At the ML-r²SCAN level, ZnRhAuSn (F-43m, No. 216) shows a θD of 158 K.